Neural-network predictions for materials that may not exist (not first-principles results)

With ML-r2SCAN+rVV10, we obtain for TiLa metallic glass (atomic ratio Ti:La = 97:3, mass density 2.369 g cm⁻³) (remark: a learned potential made the glass) a formation energy per atom (E_form) of 0.25 eV/atom.
Calculations on TiPd2Pt3 (space group R-3m) with ML-DFT-r2SCAN yield a K0 of 228 GPa.
With ML-DFT-r2SCAN, we obtain for the (110) surface of Ta6SiN7 (space group P-42m) a surface energy γ of 1.86 J/m2.
With ML-HSE06 with spin–orbit coupling, we obtain for In0.5Ga0.5P/Al0.375Ga0.625As0.75Sb0.25 on AlAs0.875Sb0.125(001) (remark: this method failed a lab check) a conduction band step from In₀.₅Ga₀.₅P to Al₀.₃₇₅Ga₀.₆₂₅As₀.₇₅Sb₀.₂₅ of 0.20 eV.
With ML-DFT-r2SCAN, we obtain for BeAs2O6 (space group P42/mnm) an average electron effective mass of 0.35 m0.
With ML-r2SCAN+rVV10, we obtain for a neutral Po vacancy in monoclinic B₁₆PoSe₁₅ (space group Cm, No. 8) (Po-rich chemical potentials) a defect formation energy of 1.84 eV.
With ML-DFT-HSE06, we obtain for orthorhombic ZnNa₂GeO₄ (space group Pmn2₁, No. 31) an optical dielectric constant of 2.75.
With ML-RPBE, we obtain for an orthorhombic Ir₂NiTaB₄(111) slab (space group Pmm2, No. 25) an oxygen adsorption energy calculated with the RPBE functional of -0.88 eV.
Calculations on LaSi deposited on amorphous Al₂O₃ with ML-DFT-r2SCAN (remark: a learned potential made the glass; this method failed a lab check) yield a metal gate effective work function of 3.37 eV.
Calculations on tetragonal GaIrSr (space group P4/nmm, No. 129) with ML-r2SCAN+rVV10 yield a K0 of 50.6 GPa.
With ML-DFT-r2SCAN, we obtain for orthorhombic La₃BaAs₃S (space group Pmmn, No. 59) a total (electronic + ionic) dielectric constant of 29.9.
With ML-DFT-r2SCAN, we obtain for tetragonal Au₂MgF₈ (space group P4/mcc, No. 124) (remark: without LO-TO splitting) a highest optical phonon frequency at Γ of 646 1/cm.